Task: estimate the ML-r2SCAN meta-GGA result for trigonal Pt2CuB2 (No. 164).
Answer: largest principal plasma frequency 6.25 eV

Q: What does ML-r2SCAN+U+rVV10 shifted to the HSE06 gap give for monoclinic Co(WF4)2 (No. 12)?
A: The Δn (long-wavelength limit) is 0.106.

Task: estimate the ML-r2SCAN meta-GGA result for Bi2NiSnO6 (R3).
Answer: frequency ω of the strongest infrared-active mode 274 1/cm

Task: estimate the ML-r2SCAN+U result for a neutral oxygen-site vacancy (V_O) in orthorhombic SrPbHf2O6 (No. 38).
Answer: net moment change per monovacancy (ΔM_vac) -0.003 Bohr magnetons

Q: What does ML-HSE06 + SOC give for the junction between AlP and Hg0.3125Mg0.6875S0.5Te0.5, coherently strained to (001)-oriented Al0.125Ga0.875Sb?
A: The predicted band gap of Hg0.3125Mg0.6875S0.5Te0.5 is 1.59 eV.

Q: What does ML-r2SCAN shifted to the HSE06 gap give for KNa2AlF6 (R3)?
A: The Abbe coefficient is 116.

Task: estimate the ML-r2SCAN meta-GGA result for monoclinic YZn2Cu4Pt5 (No. 15).
Answer: cohesive energy (E_coh) 4.76 eV per atom

Q: What does ML-r2SCAN meta-GGA give for orthorhombic Y2MgSr7 (No. 59)?
A: The imaginary part of the interband dielectric function at 1.5 eV is 14.4.

Q: What does ML-HSE06 hybrid DFT give for triclinic Ca2VCuAg2TeSe5 (No. 2)?
A: The birefringence is 0.420.

Task: estimate the ML-r2SCAN meta-GGA result for orthorhombic WNb11 (No. 65).
Answer: imaginary part of the interband dielectric function at 2 eV 19.6

Task: estimate the ML-r2SCAN+rVV10 result for MgH2(100) covered by TaAs(001).
Answer: dipole potential step across the interface 0.56 eV

Task: estimate the ML-r2SCAN meta-GGA result for tetragonal CaLaMg2Nb (No. 123).
Answer: S-wave velocity V_S 2.44 km/s